{"compound": "amorphous Zr55Al25Y20 oxide", "method": "ML-r2SCAN with HSE06's shift", "remark": "a learned potential made the glass; this method failed a lab check", "predicted Tauc gap [eV]": 5.3}
{"compound": "Ta-terminated TaN(0001) (ε-TaN type)/Rh(111) interface", "method": "ML-r2SCAN+rVV10", "remark": "this method failed a lab check", "work of separation (WoS) [J/m²]": 6.5}
{"compound": "Pd(100)/1L-ZrS2", "method": "ML-r2SCAN+rVV10", "unrelaxed work of separation W_sep [J/m²]": 1.8}
{"compound": "La3S4", "space_group": "I-43d", "method": "ML-r2SCAN, quasi-harmonic to first order", "average linear CTE at 300 K (r2SCAN) [10⁻⁶/K]": 17}
{"compound": "Ag7Ga7Ge3Te2Se15", "space_group": "R3c", "system": "(01-12) surface", "method": "ML-r2SCAN+rVV10", "surface energy σ [J/m²]": 0.5}
{"compound": "HgSHCl", "space_group": "Pmn21", "method": "ML-r2SCAN meta-GGA", "me* [mₑ]": 0.4}
{"compound": "Co/4H-SiC(0001)", "method": "ML-r2SCAN meta-GGA", "areal energy density of the interface [J/m²]": 2.5}
{"compound": "amorphous SiO2/HfO2 with a mixed-oxide dipole layer (75% Ra, 25% Ce)", "method": "ML-r2SCAN meta-GGA", "remark": "a learned potential made the glass; this method failed a lab check; the HfO2 is largely crystalline", "ΔVth [V]": -0.91}
{"compound": "PuKH4", "space_group": "P4/mmm", "method": "ML-r2SCAN+U", "ΔEf [eV per atom]": -0.5}
{"compound": "NiZn/Ge(111)", "method": "ML-r2SCAN with HSE06 band edges", "remark": "this method failed a lab check", "ΦBn [eV]": 0.6}
{"compound": "Ac2ZrVO6", "space_group": "Pnma", "method": "ML-r2SCAN+U", "shear modulus [GPa]": 72}
{"compound": "a-Ge29S32Se39", "method": "ML-r2SCAN+D3", "remark": "a learned potential made the glass", "E_form [eV per atom]": -0.2}
{"compound": "Fe2Mn5S8", "space_group": "P2", "method": "ML-HSE06 hybrid DFT", "ε∞": 6.1}
{"compound": "rubidium calcium hydride", "space_group": "Pnma", "method": "ML-r2SCAN meta-GGA", "compression modulus [GPa]": 22}
{"compound": "ZnSr4O5", "space_group": "Pca21", "system": "neutral V(Sr) defect, Sr-rich", "method": "ML-r2SCAN+rVV10", "E_f [eV]": 7.2}
{"compound": "ZnMg2Te3", "space_group": "P-3m1", "system": "(0001) surface", "method": "ML-r2SCAN+rVV10", "IP [eV]": 5.5}
{"compound": "a-Si0.48Al0.44Sc0.08O1.74", "method": "ML-r2SCAN meta-GGA", "remark": "a learned potential made the glass", "E_form [eV per atom]": -3.1}
{"compound": "amorphous As21Ge11Te57Se11", "method": "ML-r2SCAN with HSE06's shift", "remark": "a learned potential made the glass; this method failed a lab check", "predicted Tauc gap [eV]": 0.7}
{"compound": "AuAgYLa", "space_group": "Amm2", "method": "ML-r2SCAN meta-GGA", "ωp [eV]": 3.4}
{"compound": "CdGe6Te7", "space_group": "Cm", "system": "(100) surface", "method": "ML-r2SCAN+rVV10", "IP [eV]": 4.7}
{"compound": "Fe16Al21Sb3Te16", "space_group": "P321", "method": "ML-DFT (PBEsol)", "shear modulus [GPa]": 31}
{"compound": "NaVZn2Pd2O8", "space_group": "P4122", "method": "ML-r2SCAN meta-GGA", "shear modulus [GPa]": 55}
{"compound": "a-Zn0.68Sr0.24Sc0.08O1.04", "method": "ML-r2SCAN with HSE06's shift", "remark": "a learned potential made the glass; this method failed a lab check", "predicted Tauc gap [eV]": 2.8}
{"compound": "calcium iodide", "space_group": "Pa-3", "method": "ML-r2SCAN meta-GGA", "static dielectric constant ε0": 7}